Rough figures, taken from calculations and perturbed at random.

If approximate HSE is used for Ca at the Al position adjacent to C at the O position in sapphire (Al₂O₃), the resulting binding energy (neutral defects, isolated defects minus complex) is about 2.85 eV.
The approximate HSE value of the binding energy (neutral defects, isolated defects minus complex) for Cl on O's site next to Sn on Ga's site in beta-Ga2O3 (C2/m) is about -0.66 eV.
As for F at the O position adjacent to Al at the Ti position in anatase (O₂Ti), the binding energy (neutral defects, isolated defects minus complex) with approximate HSE comes out at about 3.3 eV.
For B at the Ge position adjacent to B at the Ge position in zinc blende GeSi (alloy with ordered site occupancy), the binding energy (neutral defects, isolated defects minus complex) at the approximate HSE level of theory is -0.56 eV.
Result for the Al vacancy adjacent to Mg at the Al position in wurtzite AlN (P6₃mc) (remark: Mg_Al–v_Al can rearrange into a lower defect; v_Al can rearrange into a lower defect), approximate HSE level, binding energy (neutral defects, isolated defects minus complex): 0.94 eV.
